These calculated values have been blurred a little, so none is exact

m-HfO$_2$, Si–Ba complex (Si$_{Hf}$–Ba$_{Hf}$) | approximate HSE06 | E$_{bind}$ (positive means attraction) for Ba$_{Hf}$[2-] + Si$_{Hf}$[0] -> (Ba$_{Hf}$–Si$_{Hf}$)[2-]: 1.62 eV